At the ML-r2SCAN+rVV10 level, TiN(001) on WO3(001) (monoclinic tungsten trioxide structure) (remark: this method failed a lab check) shows a work of separation of 1.32 J/m².
According to ML-r2SCAN+rVV10, Pb(001) on Sr-ended SrZrO3(010) (orthorhombic perovskite structure) (remark: this method failed a lab check) has a work of separation of 0.49 J/m².
According to ML-r2SCAN+rVV10, Pd(111) on Mo2N(100) (anti-anatase structure) (remark: this method failed a lab check) has a work of separation of 3.75 J/m².
At the ML-r2SCAN+rVV10 level, the Ta(110)/Nb-ended 211 MAX-structured Nb2AlC(0001) interface (remark: this method failed a lab check) shows a work of separation of 5.22 J/m².